Surrogate-model predictions

Within ML-HSE06, K on Ga's site next to P on Zn's site in crystalline InGaZnO4, with Ga and Zn ordered in rows is found to have an energy gain upon K_Ga(0) + P_Zn(+3) → K_Ga–P_Zn(+3) of 0.73 eV. The first-neighbour pair formed by Cd occupying one In site and the Cl interstitial in zinc-blende InP [F-43m] was studied in ML-predicted HSE06, where its binding energy when E_F lies at the conduction band's bottom equals -0.16 eV. Within estimated HSE06, substitutional Si on the Ga site immediately neighbouring Na at a site normally held by Ga in wurtzite GaN is found to have a neutral binding energy of 3.44 eV. Y on La's site next to interstitial N in A-La2O3 was studied in ML-HSE06, where its binding energy for Y_La(0) + N_i(-1) → Y_La–N_i(-1) equals 0.22 eV.